Calculated results with some random noise added

approximate HSE06 gives the Sn_Hf–N_O complex in monoclinic hafnium oxide [P2_1/c] a binding energy (positive if they attract) (N_O(+2) + Sn_Hf(0) → N_O–Sn_Hf(+2)) of 0.59 eV.